Estimates for ideal, clean interfaces

At the surrogate r²SCAN+rVV10 level, Ti5Si4(001) [P4_12_12] grown on AuSn4(010) [Ccce] shows a W_sep of 2.15 J/m^2.
At the surrogate r²SCAN+rVV10 level, R-3c Ni3C(10-14) on Pm-3m YPd3(110) shows a W_sep of 3.51 J/m^2.